{"formula": "Ir(100)–single-layer antimonene interface", "xc": "ML-r²SCAN+rVV10 with HSE06 band edges", "remark": "this method failed a lab check", "electron barrier [eV]": 1.00}
{"formula": "monolayer GeS on RuO2(110)", "xc": "ML-r²SCAN+rVV10 with HSE06 band edges", "remark": "this method failed a lab check", "electron barrier [eV]": 1.50}
{"formula": "monolayer GeSe on Mo(111)", "xc": "ML-r²SCAN+rVV10 with HSE06 band edges", "remark": "this method failed a lab check", "electron barrier [eV]": 1.04}
{"formula": "monolayer SnO on 1T-TaS2", "xc": "ML-r²SCAN+rVV10 with HSE06 band edges", "remark": "this method failed a lab check", "electron barrier [eV]": 2.81}
{"formula": "Al(100)–single-layer TiS3 interface", "xc": "ML-r²SCAN+rVV10 with HSE06 band edges", "remark": "this method failed a lab check", "electron barrier [eV]": 0.10}
{"formula": "WSi2(110)–single-layer MoTe2 interface", "xc": "ML-r²SCAN+rVV10 with HSE06 band edges", "remark": "this method failed a lab check", "electron barrier [eV]": 0.55}
{"formula": "CoSi2(111)–single-layer WSi2N4 interface", "xc": "ML-r²SCAN+rVV10 with HSE06 band edges", "remark": "this method failed a lab check", "electron barrier [eV]": 1.93}
{"formula": "monolayer Bi2Te3 on TiS2", "xc": "ML-r²SCAN+rVV10 with HSE06 band edges", "remark": "this method failed a lab check", "electron barrier [eV]": 0.45}
{"formula": "Cd(10-10)–single-layer GaTe interface", "xc": "ML-r²SCAN+rVV10 with HSE06 band edges", "remark": "this method failed a lab check", "electron barrier [eV]": 0.53}
{"formula": "NbC(100)–single-layer PbI2 interface", "xc": "ML-r²SCAN+rVV10 with HSE06 band edges", "remark": "this method failed a lab check", "electron barrier [eV]": -0.47}
{"formula": "monolayer WSi2N4 on Mg(10-10)", "xc": "ML-r²SCAN+rVV10 with HSE06 band edges", "remark": "this method failed a lab check", "electron barrier [eV]": 0.44}
{"formula": "Ir(111)–single-layer SnS interface", "xc": "ML-r²SCAN+rVV10 with HSE06 band edges", "remark": "this method failed a lab check", "electron barrier [eV]": 0.96}
{"formula": "Ga(010)–single-layer Bi2Te3 interface", "xc": "ML-r²SCAN+rVV10 with HSE06 band edges", "remark": "this method failed a lab check", "electron barrier [eV]": -0.73}
{"formula": "ZrC(100)–single-layer InSe interface", "xc": "ML-r²SCAN+rVV10 with HSE06 band edges", "remark": "this method failed a lab check", "electron barrier [eV]": 0.10}
{"formula": "VS2–single-layer MoSi2N4 interface", "xc": "ML-r²SCAN+rVV10 with HSE06 band edges", "remark": "this method failed a lab check", "electron barrier [eV]": 1.86}
{"formula": "Ag(110)–single-layer PtS2 interface", "xc": "ML-r²SCAN+rVV10 with HSE06 band edges", "remark": "this method failed a lab check", "electron barrier [eV]": 0.77}
{"formula": "monolayer Sb2Te3 on As(0001)", "xc": "ML-r²SCAN+rVV10 with HSE06 band edges", "remark": "this method failed a lab check", "electron barrier [eV]": -0.11}
{"formula": "IrO2(110)–single-layer ZrNCl interface", "xc": "ML-r²SCAN+rVV10 with HSE06 band edges", "remark": "this method failed a lab check", "electron barrier [eV]": 1.24}
{"formula": "Mo(111)–single-layer arsenene interface", "xc": "ML-r²SCAN+rVV10 with HSE06 band edges", "remark": "this method failed a lab check", "electron barrier [eV]": 1.10}
{"formula": "Ni(111)–single-layer MoSe2 interface", "xc": "ML-r²SCAN+rVV10 with HSE06 band edges", "remark": "this method failed a lab check", "electron barrier [eV]": 0.82}
{"formula": "Ir(100)–single-layer PdSe2 interface", "xc": "ML-r²SCAN+rVV10 with HSE06 band edges", "remark": "this method failed a lab check", "electron barrier [eV]": 1.02}
{"formula": "Ni(100)–single-layer BiOBr interface", "xc": "ML-r²SCAN+rVV10 with HSE06 band edges", "remark": "this method failed a lab check", "electron barrier [eV]": -0.50}
{"formula": "Ru(11-20)–single-layer PbI2 interface", "xc": "ML-r²SCAN+rVV10 with HSE06 band edges", "remark": "this method failed a lab check", "electron barrier [eV]": 0.65}
{"formula": "monolayer GaS on ZrN(100)", "xc": "ML-r²SCAN+rVV10 with HSE06 band edges", "remark": "this method failed a lab check", "electron barrier [eV]": 0.43}
{"formula": "monolayer GaS on Cu3Au(111)", "xc": "ML-r²SCAN+rVV10 with HSE06 band edges", "remark": "this method failed a lab check", "electron barrier [eV]": 0.63}
{"formula": "Sb(01-12)–single-layer SnSe interface", "xc": "ML-r²SCAN+rVV10 with HSE06 band edges", "remark": "this method failed a lab check", "electron barrier [eV]": 0.85}
{"formula": "Td-WTe2–single-layer α-In2Se3 (tetrahedral In down) interface", "xc": "ML-r²SCAN+rVV10 with HSE06 band edges", "remark": "this method failed a lab check", "electron barrier [eV]": 0.74}
{"formula": "Cu3Au(111)–single-layer MoTe2 interface", "xc": "ML-r²SCAN+rVV10 with HSE06 band edges", "remark": "this method failed a lab check", "electron barrier [eV]": 0.54}
{"formula": "W(110)–single-layer GaTe interface", "xc": "ML-r²SCAN+rVV10 with HSE06 band edges", "remark": "this method failed a lab check", "electron barrier [eV]": 0.71}
{"formula": "monolayer PtS2 on NiAl(110)", "xc": "ML-r²SCAN+rVV10 with HSE06 band edges", "remark": "this method failed a lab check", "electron barrier [eV]": 1.22}
{"formula": "monolayer MoSSe (Se side down) on Pb(111)", "xc": "ML-r²SCAN+rVV10 with HSE06 band edges", "remark": "this method failed a lab check", "electron barrier [eV]": 0.60}
{"formula": "monolayer BiOBr on Ta(100)", "xc": "ML-r²SCAN+rVV10 with HSE06 band edges", "remark": "this method failed a lab check", "electron barrier [eV]": -0.75}